Surrogate-model predictions

With ML-predicted HSE06, we obtain for the nearest-neighbour pair of substitutional Al on the B site and substitutional Na on the B site in zinc-blende BN a binding energy (Fermi level at the valence band's top) of 0.4 eV.
With surrogate HSE06, we obtain for a niobium atom occupying a silicon site next to a Zn_Si substitution in β-Si3N4 a Fermi-level-dependent binding energy at the conduction band's bottom of -1.03 eV.
With ML-estimated HSE, we obtain for a pair made of Si incorporated on the Zr sublattice and a vanadium interstitial defect in m-ZrO2 a binding energy (energy released on pairing) for Si_Zr[−1] + vanadium_i[0] → (Si_Zr–vanadium_i)[−1] of 1.48 eV.
With ML-estimated HSE06, we obtain for one Mn atom in place of a host Ga atom paired with Fe on the Ga sublattice at nearest-neighbour distance in wurtzite GaN a binding energy (positive if they attract) (Fe_Ga(0) + Mn_Ga(0) → Fe_Ga–Mn_Ga(0)) of 0.22 eV.
With ML-predicted HSE06, we obtain for substitutional indium on the aluminum sublattice paired with phosphorus at an aluminum site in alpha-Al2O3 a binding energy evaluated at mid-gap of 0.16 eV.
Calculations on a single K atom replacing Zn paired with the Mn interstitial at nearest-neighbour distance in InGaZnO4 (P2/m) (an ordered alloy) with ML-predicted HSE06 yield a binding energy (attraction positive) for K_Zn(-1) + Mn_i(+3) → K_Zn–Mn_i(+2) of 1.46 eV.
Calculations on a vacant Zn site paired with K at a site normally held by Zn at nearest-neighbour distance in wurtzite ZnO (P63mc) with ML-predicted HSE06 yield a binding energy for all-neutral constituents of 2.29 eV.
With estimated HSE06, we obtain for the 1NN complex of one F atom in an interstitial position with a single F interstitial in cubic diamond (C) a complex binding energy for total charge -1 of 0.4 eV.
With estimated HSE06, we obtain for substitutional Sn on the Al site next to substitutional O on the N site in wurtzite AlN (P63mc) a binding energy for O_N(+1) + Sn_Al(-1) → O_N–Sn_Al(0) of 2 eV.
Calculations on the Sr_La-Ni_i pair in A-La2O3 with ML-estimated HSE06 yield a binding energy (positive if they attract) (between neutral defects) of 2.83 eV.
Calculations on the V_C-Na_i complex in 4H-SiC with ML-HSE06 yield a binding energy when E_F lies at the conduction band's bottom of 2.5 eV.
Calculations on one Li atom in an interstitial position next to the Ti-on-Ga substitution in β-Ga2O3 with estimated HSE06 yield a fixed-charge binding energy (q = +2) of -0.38 eV.
With surrogate HSE06, we obtain for Na at a Sc site paired with Re at a Sc site in bixbyite Sc2O3 a binding energy (positive if they attract) (Na_Sc(0) + Re_Sc(+3) → Na_Sc–Re_Sc(+3)) of 0.22 eV.
With surrogate HSE06, we obtain for a Fe atom occupying a Si site paired with a Fe atom at an interstitial site in diamond cubic Si (Fd-3m) a complex binding energy with E_F at mid-gap of 0.58 eV.
Calculations on the nearest-neighbour pair of the Si_Hf substitutional defect and W occupying one Hf site in HfSiO4 (I41/amd) with ML-HSE06 yield a E_B (neutral) of 0.14 eV.
Calculations on Br on O's site next to C on Hf's site in ferroelectric orthorhombic HfO2 with estimated HSE06 yield an energy gain upon Br_O(+1) + C_Hf(-2) → Br_O–C_Hf(-1) of 2.17 eV.
Calculations on La substituting for W as a nearest neighbour of Ag occupying one W site in 2H-WSe2 (P63/mmc) with ML-predicted HSE06 yield a binding energy of the pair in charge state 0 of 1.11 eV.
With ML-HSE06, we obtain for Li at a Si site paired with a V_Ge vacancy in SiGe, ordered as zinc blende (the real alloy is random) an association energy for Li_Si(0) + v_Ge(0) → Li_Si–v_Ge(0) of 2.03 eV.
With ML-estimated HSE06, we obtain for the 1NN complex of a single Sn atom replacing Mo with substitutional Nb on the Mo site in bulk 2H-MoS2 a Fermi-level-dependent binding energy at the valence band's top of -0.07 eV.
With surrogate HSE06, we obtain for La on Al's site next to S on As's site in cubic AlAs a binding energy (positive if they attract) (La_Al(0) + S_As(+1) + e⁻ → La_Al–S_As(0)) of 0.49 eV.
With estimated HSE06, we obtain for Li in place of one Hf atom beside a C_Hf substitution in HfZrO4 (Pc) (an ordered alloy) a binding energy with the Fermi level at the host's own trapped hole's level of 1.05 eV.
Calculations on Mg on Ga's site next to Ta on Ga's site in zinc-blende GaAs with ML-estimated HSE06 yield a binding energy for Mg_Ga(-1) + Ta_Ga(0) → Mg_Ga–Ta_Ga(-1) of 0.07 eV.
With surrogate HSE06, we obtain for an extra H atom between lattice sites and interstitial H side by side in MgO (Fm-3m) a binding energy when E_F lies at the valence band's top of -0.08 eV.
With ML-estimated HSE06, we obtain for a complex of Mg at a site normally held by Si and the Mg_Si substitutional defect at nearest-neighbour separation in sinoite (Si2N2O) a binding energy of the pair in charge state -2 of 0.31 eV.